## Zn4Sn5Ca2 in Fmmm
ML-r2SCAN results
estimated band gap: 0.00 eV

## Ba2O3H2 in P2_1/c
ML-r2SCAN results
conduction-band effective mass: 0.62 mₑ